Machine-learning estimates, not calculations

Task: estimate the surrogate r²SCAN+rVV10 result for the interface between CuZn(110) and rock salt-type BaO(110) (remark: this method failed a lab check: a work of adhesion's change between two substrates).
Answer: ideal work of separation 1.43 J m-2

Q: What does surrogate r²SCAN+rVV10 give for Fm-3m Ir(111) on F-43m GaP(100) (remark: this method failed a lab check: work of separation)?
A: The ideal work of separation is 3.68 J m-2.